Neural-network predictions.

With ML-DFT-r2SCAN, we obtain for paired Pb-on-Co and Co-on-Pb antisites in PbCoF₆ [R-3] (charge: 0) a total energy change on exchanging the positions of two nearby atoms of 1.47 eV.
Calculations on Mn and Si on each other's sites in ZrMnSi2 [Pbam] (charge: 0) with ML-DFT-r2SCAN yield a total energy change on exchanging the positions of two nearby atoms of 2.08 eV.
With ML-DFT-r2SCAN, we obtain for Mn and Fe on each other's sites in FeMn3 [Fm-3m] (charge: 0) a total energy change on exchanging the positions of two nearby atoms of -0.03 eV.
Calculations on paired Mn-on-Ca and Ca-on-Mn antisites in CaMn₂Sb₂ [P-3m1] (charge: 0) with ML-r2SCAN+rVV10 yield a total energy change on exchanging the positions of two nearby atoms of 2.29 eV.
Calculations on paired Sr-on-Sc and Sc-on-Sr antisites in Sr₃ScAs₃ [Cmce] (charge: 0) with ML-DFT-r2SCAN yield a total energy change on exchanging the positions of two nearby atoms of 2.05 eV.
With ML-DFT-r2SCAN, we obtain for paired Mo-on-Pd and Pd-on-Mo antisites in Nb₃Sn₄MoPdAu₃ [R-3] (charge: 0) a total energy change on exchanging the positions of two nearby atoms of 1.33 eV.
With ML-DFT-r2SCAN, we obtain for paired Ag-on-Ni and Ni-on-Ag antisites in Ni₂TiAg [Fm-3m] (charge: 0) a total energy change on exchanging the positions of two nearby atoms of 0.23 eV.
With ML-DFT-r2SCAN, we obtain for Pt and Au on each other's sites in Pt4Au5P [P-42m] (charge: 0) a total energy change on exchanging the positions of two nearby atoms of 0.16 eV.
With ML-DFT-r2SCAN, we obtain for paired Sn-on-Re and Re-on-Sn antisites in SnReO₄F [P2₁/c] (charge: 0) a total energy change on exchanging the positions of two nearby atoms of 3.65 eV.
Calculations on paired Mg-on-Mo and Mo-on-Mg antisites in Mg₃MoO₆ [R3] (charge: 0) with ML-DFT-r2SCAN yield a total energy change on exchanging the positions of two nearby atoms of 2.87 eV.
Calculations on paired Co-on-Ge and Ge-on-Co antisites in SrCoGe₃ [I4mm] (charge: 0) with ML-DFT-r2SCAN yield a total energy change on exchanging the positions of two nearby atoms of 1.32 eV.
With ML-DFT-r2SCAN, we obtain for paired Mo-on-Pd and Pd-on-Mo antisites in Mn₂Mo₃Pd₁₀Pt₃ [Pnma] (charge: 0) a total energy change on exchanging the positions of two nearby atoms of 0.68 eV.
With ML-DFT-r2SCAN, we obtain for paired Sn-on-Ru and Ru-on-Sn antisites in U₃Sn₂IrRu₃ [P4₂/mnm] (charge: 0) a total energy change on exchanging the positions of two nearby atoms of 1.42 eV.
With ML-DFT-r2SCAN, we obtain for Ge and Nb on each other's sites in Ti2Nb3Ge15 [Pm-3m] (charge: 0) a total energy change on exchanging the positions of two nearby atoms of 2.20 eV.
With ML-DFT-r2SCAN, we obtain for paired S-on-Sb and Sb-on-S antisites in YSbS [I4/mmm] (charge: 0) a total energy change on exchanging the positions of two nearby atoms of 2.72 eV.
Calculations on Sc and Se on each other's sites in Sc6PSe5 [C2/m] (charge: 0) with ML-r2SCAN+rVV10 yield a total energy change on exchanging the positions of two nearby atoms of 6.83 eV.
With ML-DFT-r2SCAN, we obtain for paired Ti-on-C and C-on-Ti antisites in TiVC [I-42d] (charge: 0) a total energy change on exchanging the positions of two nearby atoms of 6.68 eV.
With ML-r2SCAN+rVV10, we obtain for paired Sc-on-N and N-on-Sc antisites in scandium(III) nitride [F-43m] (charge: 0) a total energy change on exchanging the positions of two nearby atoms of 11.63 eV.
Calculations on N and Fe on each other's sites in N2FeSi [Fm-3m] (charge: 0) with ML-DFT-r2SCAN yield a total energy change on exchanging the positions of two nearby atoms of 6.37 eV.
Calculations on Cd and Fe on each other's sites in Fe5Cd6 [Immm] (charge: 0) with ML-DFT-r2SCAN yield a total energy change on exchanging the positions of two nearby atoms of 0.22 eV.
With ML-r2SCAN+rVV10, we obtain for paired Cu-on-Hg and Hg-on-Cu antisites in Cu₂HgGeTe₃S [Cm] (charge: 0) a total energy change on exchanging the positions of two nearby atoms of 0.18 eV.
With ML-DFT-r2SCAN, we obtain for paired Ca-on-Ho and Ho-on-Ca antisites in CaHo₂ZnO₅ [P4/mbm] (charge: 0) a total energy change on exchanging the positions of two nearby atoms of 0.63 eV.
Calculations on paired Na-on-Rb and Rb-on-Na antisites in Rb₂NaInP₂ [Ibam] (charge: 0) with ML-r2SCAN+rVV10 yield a total energy change on exchanging the positions of two nearby atoms of 0.79 eV.
Calculations on Sr and Y on each other's sites in Sr2YCu3O6 [P4/mmm] (charge: 0) with ML-DFT-r2SCAN yield a total energy change on exchanging the positions of two nearby atoms of 1.14 eV.